crystal, symmetry, functional, result
Sr-Th-Ca-Bi compound Sr2ThCa2Bi4, C2/m, ML-r²SCAN+rVV10, predicted min. direct gap 0.48 eV
Nb-Pt-Ir compound Nb2Pt3Ir3, Pmmm, ML-r2SCAN, lowest bulk plasmon energy 14.6 eV